Estimates from a network trained on simulations (not calculations):

Li5Zn2N3 [R-3m] was studied in ML-r2SCAN, where its hole mass equals 1.2 m_e.
vanthoffite (Na6Mg(SO4)4) was studied in ML-r2SCAN, where its hole mass equals 17 m_e.
CaMg(O2)2 [P21/c] was studied in ML-r2SCAN+rVV10, where its hole mass equals 2.7 m_e.
C15H15N3OS [P-1] was studied in ML-r2SCAN+rVV10, where its hole mass equals 9 m_e.